Estimates for ideal, clean interfaces

Crystal & Functional & Remark & Interfacial work of separation [J/m^2] \\
\hline
triclinic HfZrO₄(001) [baddeleyite (001)]/Bi₂TeO₅(100) stack & ML-predicted r2SCAN+rVV10 & - & 1.01 \\
Ta₃B₂(111)/Si₃Ge(210) [diamond structure (310)] stack & ML-predicted r2SCAN+rVV10 & this method failed a lab check: work of separation & 3.74 \\